- ScCaTe₂ in #166: ML-r2SCAN+rVV10 Re εr at 633 nm wavelength 4.1
- GdAlB₂Rh₅ in #44: ML-r2SCAN largest principal plasma frequency 4.26 eV